compound	space group	functional	CB1–CB2 separation within the CBM spin channel [eV]
Mn2PdF8	C2/c, No. 15	ML-r2SCAN+U	0.1
Li2UPuN4	P2/m, No. 10	ML-r2SCAN	0.1
HfVSi2O7	C2, No. 5	ML-r2SCAN+U	0.3
MgNpF6	R-3, No. 148	ML-r2SCAN+rVV10	0.0
RbCu4MgV3O13	C2, No. 5	ML-r2SCAN	0.0
Ni3Mo2O6	C2/m, No. 12	ML-r2SCAN+U	0.1
Mn2Co2AtI3Cl4	C2/c	ML-r2SCAN+U+rVV10	0.0
KCu4CaV3O13	P21/m	ML-r2SCAN	0.0
C10H15ClCuN2O2Mo	P-1, No. 2	ML-r2SCAN+rVV10	0.1
Mg30CrTiO32	P4/mmm	ML-r2SCAN+U	0.1
Cs3RbIr2O8	P-3m1	ML-r2SCAN	0.0
Mn5SnBr12	C2/m	ML-r2SCAN+U+rVV10	0.1
LaMnSc11O19	P63mc	ML-r2SCAN+U	0.0
BaLa4Fe3S4O20	Pmm2	ML-r2SCAN+U	0.0
Cr(PO4)(OH)	P-1, No. 2	ML-r2SCAN+U	0.3
Ni3F10	P-1	ML-r2SCAN+U	0.1
AgCaMgFeGe4O12	C2, No. 5	ML-r2SCAN+U	0.0
Cs2KNa3Co2I10	I4/mcm, No. 140	ML-r2SCAN+U+rVV10	0.0
Sc2UTl3Ag4B9Se15	C2/m, No. 12	ML-r2SCAN	0.1
Cs2MnF4	I4/mmm, No. 139	ML-r2SCAN+U	0.7
Ag2Ni(BS3)2	C2/m, No. 12	ML-r2SCAN+U	0.1
Mn2GeO5	P2/c, No. 13	ML-r2SCAN+U	0.1
Ag2MnVF6	Fm-3m, No. 225	ML-r2SCAN+U	2.3
CrCo3AgF10	F-43m, No. 216	ML-r2SCAN+U	0.1